Machine-learning estimates, not calculations

Within ML-HSE06 hybrid DFT, the Sc–S complex (Sc_Si–S_Ge) in zincblende SiGe (No. 216) (an ordered alloy) is found to have a binding energy Eb (neutral defects, positive if bound) of 2.02 eV.